Values estimated by a neural network for possibly hypothetical materials.

With ML-r²SCAN, we obtain for gersdorffite-P213 (NiAsS) a vibrational free energy (100 K) of 38.1 meV/atom.
Calculations on rhombohedral CaSiS3O12 (R3c, #161) with ML-r²SCAN yield a vibrational free energy (100 K) of 101.0 meV/atom.
Calculations on monoclinic InCaH5 (P21, #4) with ML-r²SCAN yield a vibrational free energy (100 K) of 135.1 meV/atom.
Calculations on MgZnBeO3 (Cmc21) with ML-r²SCAN yield a vibrational free energy (100 K) of 81.4 meV/atom.